amorphous As77Zr16In7 oxide was studied in ML-r2SCAN+rVV10 (remark: a learned potential made the glass), where its E equals 54 GPa.

SiO₂ with a NiPd metal gate was studied in ML-r²SCAN (remark: a learned potential made the glass), where its W_sep (unrelaxed) equals 0.53 J/m^2.

Within ML-r2SCAN+rVV10, amorphous Hf45Zr39Al16 oxide (remark: a learned potential made the glass) is found to have an E of 146 GPa.

Within ML-r2SCAN+rVV10 with HSE06 band edges, Sb(0001) on a SnO(001) substrate is found to have an n-type Schottky barrier height of -0.08 eV.

a Ni₂B contact to ZnS(001) was studied in ML-r²SCAN, where its interface energy per unit area equals 1.66 J/m^2.

A (102)-oriented surface of tetragonal iron palladium nitride (Fe₁₂Pd₄N₃) in P4/mmm, No. 123 was studied in ML-RPBE, where its E_ads(H) from RPBE equals -0.53 eV.

monoclinic SrMn₃V₆Ga₆O₂₃ in P2₁/m, No. 11 was studied in ML-r2SCAN+U, where its B0 equals 182 GPa.

orthorhombic V₂B₃(111)/hexagonal Mg(0001), coincidence cell 2 was studied in ML-r2SCAN+rVV10 (remark: this method failed a lab check), where its ideal work of separation equals 2.25 J/m^2.

Within ML-HSE06, on the structure from r2SCAN, orthorhombic LiCoO₂ (lithium cobalt oxide) in Pnma, No. 62 is found to have an electronic dielectric constant of 5.24.

orthorhombic CaIn₂O₄ (calcium indate) in Pnma, No. 62 was studied in ML-r²SCAN, where its electronic contribution to the dielectric constant from r2SCAN equals 4.18.

A vacancy on the O sublattice in monoclinic Cs₃VO₃S in C2/c, No. 15 (in the growth limit that most favours this defect) was studied in ML-r2SCAN with HSE06 band edges (remark: further charges may be stable), where its formation energy with the Fermi level at midgap equals 0.72 eV.

Within ML-r2SCAN+rVV10 with HSE06 band edges, monoclinic TaSe₃(001) on top of rhombohedral Ge₄As₂Te₇(0001) (remark: this method failed a lab check) is found to have an n-type Schottky barrier height of 0.40 eV.